Output of a DFT surrogate (not simulated directly).

When rhombohedral RbTiCdHg2As10 in R3m is calculated with ML-r²SCAN, the incompressibility is 26.9 GPa. We ran ML-r2SCAN+rVV10 on hexagonal Na6HgS4 in P63mc and found that its incompressibility is 31.6 GPa. When orthorhombic YPdAl2 in Cmcm is calculated with ML-r²SCAN, the incompressibility is 99 GPa. When orthorhombic Hf5Nb3 in Pmmn is calculated with ML-r²SCAN, the incompressibility is 124 GPa. When triclinic NiPtP4 in P-1 is calculated with ML-r²SCAN, the incompressibility is 154 GPa. We ran ML-r2SCAN+rVV10 on rhombohedral CaSn4Se5 in R-3m and found that its incompressibility is 56 GPa. When orthorhombic MgIrB4 in Pbam is calculated with ML-r²SCAN, the incompressibility is 226 GPa. When monoclinic UO2(SeO4) in P21/c is calculated with ML-r²SCAN, the incompressibility is 21.3 GPa.